Estimated by a model fitted to DFT

formula; theory; work of separation W_sep [J/m2]
MgCl2(0001) [P-3m1] on BaSe3(100) [P-421m]; estimated r²SCAN+rVV10; 0.14
Hf2Si(211) [I4/mcm] on Nb6C5(110) [C2/m]; estimated r²SCAN+rVV10; 4.18
P6/mmm YCu5(11-21) on Pnma TiB(210); estimated r²SCAN+rVV10; 3.58
Mg(10-10) [P63/mmc] on LaZn(100) [Pm-3m]; estimated r²SCAN+rVV10; 1.81